In place of calculations or measurements, all entries below give a machine-learned model's estimate of what the named method would yield. Some random noise has been added.

The ML-HSE06 data give the binding energy (positive if they attract) (between neutral defects) for the copper-sodium pair (Cu_{i}–Na_{i}) in α-SnO (P4/nmm, tetragonal) as about 1.2 eV.
In the case of the cobalt aluminide (110)/tungsten carbide-type tantalum nitride (10$\bar{1}$0) interface with H at an areal density of 7.9 nm^-2 (remark: not checked against measurements), the relaxed work of separation from ML-r²SCAN is about 0.13 J/m^2.
The value we adopt for the ML-r²SCAN work of separation (relaxed separated slabs minus the joined interface, per unit area, with the impurity on its preferred side) of palladium(001) bonded to yttrium oxide (110) with Mn at 1/3 monolayer coverage in between (remark: not checked against measurements) is about 1.38 J/m^2.
Applied to the Sn_Si substitutional defect at the interface between zirconium disilicide and SiGe(110) (remark: an idealized interface), ML-r²SCAN gives the segregation energy as -0.7 eV.
We report the ML-HSE06 complex binding energy (energy cost of separating the pair) for neutral defects for the Li–Nb complex (Liᵢ–Nbᵢ) in diamond-cubic Ge as 0.85 eV.
